Task: estimate the ML model of a learned potential result for glassy TaAlLaOx (Ta:Al:La = 60:27:13).
Answer: density (d) 6.09 g/cm^3

Q: What does an ML model of a learned potential give for amorphous As33Si9Se41Ga17?
A: The density (d) is 4.27 g/cm^3.

Task: estimate the ML model of a learned potential result for glassy Si-Sr-Y-O-N (cation ratio Si:Sr:Y = 60:22:18, N/(N+O) = 0.35).
Answer: density (d) 3.63 g/cm^3

Q: What does an ML model of a learned potential give for glassy Ge–Sb–Te–Se (20 at.% Ge, 3 at.% Sb, 57 at.% Te and 20 at.% Se)?
A: The density (d) is 5.09 g/cm^3.

Task: estimate the ML model of a learned potential result for amorphous Si93Y7 oxide.
Answer: density (d) 2.35 g/cm^3

Task: estimate the ML model of a learned potential result for glassy As–Sb–Se (11 at.% As, 5 at.% Sb and 84 at.% Se).
Answer: density (d) 4.29 g/cm^3

Q: What does an ML model of a learned potential give for amorphous As38S8Se54?
A: The density (d) is 4.07 g/cm^3.

Task: estimate the ML model of a learned potential result for glassy Ga–Te–Se (10 at.% Ga, 44 at.% Te and 46 at.% Se).
Answer: density (d) 5.07 g/cm^3

Q: What does an ML model of a learned potential give for amorphous Al34Si30Sc26La10 oxynitride with 11% N?
A: The density (d) is 3.46 g/cm^3.

Q: What does an ML model of a learned potential give for glassy SiSrOx (Si:Sr = 78:22)?
A: The density (d) is 2.74 g/cm^3.

Task: estimate the ML model of a learned potential result for glassy Ta-Al-O-N (cation ratio Ta:Al = 72:28, N/(N+O) = 0.22).
Answer: density (d) 6.09 g/cm^3

Q: What does an ML model of a learned potential give for glassy Ge–Sb–Se–S (28 at.% Ge, 8 at.% Sb, 32 at.% Se and 32 at.% S)?
A: The density (d) is 3.65 g/cm^3.